Please note that all values here are machine-learned estimates of the indicated method's results, not actual calculations or measurements. Some random noise has been added.

The table lists the ML-predicted r²SCAN film-substrate work of separation (including relaxation, with the impurity remaining on the surface where it is more stable) for an interface holding 6.1 H atoms per square nanometre between Li(110) and Mo₂C(111) (remark: not checked against measurements) as 2.4 J m-2.
We consider Bi(0001) on Sc-terminated ScB₂(0001) with 7.2 atoms of P per square nanometre where the two meet (remark: this method has passed no lab check, and failed one on pairs that react), for which the ML-predicted r²SCAN+rVV10 interfacial work of separation (both surfaces relaxed, impurity retained by the one that binds it more strongly) is 0.57 J m-2.
For the segregation energy (minimum dopant energy over interface sites minus its energy within the semiconductor) for W at an interstitial site at the interface of Mo on Ge(001) (remark: an idealized interface), the ML-predicted r²SCAN value is about -2.53 eV.
The segregation energy per dopant atom for one Au atom in an interstitial position at the interface between ZrGe (FeB type) and Si(111) (remark: an idealized interface), according to ML-predicted r²SCAN, is -2.2 eV.
ML-predicted r²SCAN interface segregation energy (lowest-energy interface site minus semiconductor bulk site) for the Be_Ge substitutional defect at the RhGe/Ge(001) interface (remark: an idealized interface): about -0.9 eV.
If ML-predicted r²SCAN is used for Cr(110)/Na₂O(111) with a sheet density of 7.7e14 O atoms per cm² between film and substrate (remark: not checked against measurements), the resulting relaxed interfacial work of separation is 0.5 J m-2.
We consider a single N2V defect in diamond-cubic Ge (#227) after capturing a single Zn interstitial, for which the ML-predicted HSE interstitial detachment energy (cost of moving the added interstitial far from the cluster, all species neutral) is 4.0 eV.
For an interface holding S at 0.44 monolayer coverage between CuZn(110) and Ni₂B(101) (remark: not checked against measurements), the ML-predicted r²SCAN interfacial work of separation is about 1.1 J m-2.
For the dopant segregation energy (positive if the dopant prefers the semiconductor interior to every interface site) of the PdGe/Si(001) interface with a single C interstitial (remark: an idealized interface), ML-predicted r²SCAN yields about -1.03 eV.
Using ML-predicted HSE, we find that the pair binding energy (energy released on pairing) for neutral defects for a pair made of Pt in an interstitial position and B in an interstitial position (Pt_i–B_i) in zinc-blende SiGe (an ordered alloy) is 1.5 eV.
For S on the Ge site adjacent to Sr on the Si site in zinc blende Si0.5Ge0.5 (an ordered alloy), the Eb (neutral defects, energy cost of separating the pair) at the ML-predicted HSE level of theory is 2.54 eV.
